ML-HSE06 + spin-orbit coupling gives the junction between In0.4375Ga0.5625As0.3125Sb0.6875 and CdS0.4375Se0.5625, pseudomorphic on ZnTe(001) (remark: this method failed a lab check) a conduction band offset of CdS0.4375Se0.5625 with respect to In0.4375Ga0.5625As0.3125Sb0.6875 of -0.2 eV.
ML-HSE06 + spin-orbit coupling gives the junction between In0.4375Ga0.5625As0.6875Sb0.3125 and Al0.625Ga0.375As0.25Sb0.75, pseudomorphic on GaSb(001) (remark: this method failed a lab check) a conduction band offset of Al0.625Ga0.375As0.25Sb0.75 with respect to In0.4375Ga0.5625As0.6875Sb0.3125 of 1.0 eV.
ML-HSE06 + spin-orbit coupling predicts that the junction between Al0.0625Ga0.9375As and Al0.3125Ga0.6875As0.9375P0.0625, pseudomorphic on GaAs(001) (remark: this method failed a lab check) has a conduction band offset of Al0.3125Ga0.6875As0.9375P0.0625 with respect to Al0.0625Ga0.9375As of 0.2 eV.
ML-HSE06 + spin-orbit coupling predicts that the junction between Si0.25Ge0.75 and Si0.8125Ge0.1875, pseudomorphic on Si0.6875Ge0.3125(001) (remark: this method failed a lab check) has a conduction band offset of Si0.8125Ge0.1875 with respect to Si0.25Ge0.75 of -0.3 eV.
ML-HSE06 + spin-orbit coupling gives the junction between In0.25Ga0.75As0.125P0.875 and AlAs0.625Sb0.375, pseudomorphic on InP(001) (remark: this method failed a lab check) a conduction band offset of AlAs0.625Sb0.375 with respect to In0.25Ga0.75As0.125P0.875 of 0.3 eV.
ML-HSE06 + spin-orbit coupling predicts that the junction between GaSb and In0.5625Al0.3125Ga0.125As0.875Sb0.125, pseudomorphic on AlSb(110) (remark: this method failed a lab check) has a conduction band offset of In0.5625Al0.3125Ga0.125As0.875Sb0.125 with respect to GaSb of -0.6 eV.
ML-HSE06 + spin-orbit coupling predicts that the junction between Al0.5625Ga0.4375Sb and In0.625Al0.375As0.4375P0.5625, pseudomorphic on In0.6Ga0.4As(001) (remark: this method failed a lab check) has a conduction band offset of In0.625Al0.375As0.4375P0.5625 with respect to Al0.5625Ga0.4375Sb of -0.4 eV.
ML-HSE06 + spin-orbit coupling gives Hg0.375Mg0.625S0.8125Te0.1875/Al0.8125Ga0.1875As on InP(001) (remark: this method failed a lab check) a conduction band offset of Al0.8125Ga0.1875As with respect to Hg0.375Mg0.625S0.8125Te0.1875 of 0.7 eV.